Machine-learning estimates (not simulated directly)

HgBe2Te3 in Cmc21, Ni on Hg's site by ML-r²SCAN+rVV10 with HSE06 band edges (remark: further charges may be stable) => trap level Et − Ev (0/-1) 1.0 eV
rhombohedral beryllium lanthanum selenide BeLa2Se4 in R-3m, bismuth substitutional on beryllium (Bi_Be), optimal growth conditions for forming the defect by ML-r²SCAN+rVV10 with HSE06 band edges (remark: further charges may be stable) => defect formation energy at mid-gap 0.6 eV
tetragonal scandium niobium manganese boride Sc2NbMn5B2 in P4/mbm by ML-r2SCAN meta-GGA => formation enthalpy -0.3 eV/atom
amorphous hafnium tantalum lanthanum oxide (Hf0.74Ta0.2La0.06O2.07) by ML-r²SCAN with HSE06's shift (remark: a learned potential made the glass; this method failed a lab check) => predicted Tauc bandgap Eg 5.1 eV
amorphous silicon bismuth titanium oxide (Si0.6Bi0.21Ti0.19O1.895) by ML-r²SCAN+rVV10 (remark: a learned potential made the glass) => Young's modulus of elasticity 60 GPa
Y5Mo2O12 in Pmn21 by ML-HSE06 hybrid DFT => optical dielectric constant 4.5
AgMn2Se4 in P2/m by ML-r2SCAN meta-GGA => predicted electronic band gap 0.0 eV
bilayer NbNiTe3 by ML-r²SCAN+rVV10 (remark: this method failed a lab check) => work of separation 0.36 J m⁻²